Machine-learning estimates, not calculations

1. monoclinic HfO2 in P21/c, single Ba atom replacing Hf and a single C interstitial side by side: ML-HSE06 (remark: shallow levels aren't counted) ε(-3/-4) − E_V 4.27 eV